Machine-learning estimates, not calculations

When PtCoO2(0001) (R-3m)/KNbO3(100) (Amm2) is calculated with ML-predicted r2SCAN+rVV10 (remark: this method failed a lab check: work of separation), the ideal work of separation is 0.85 J/m2.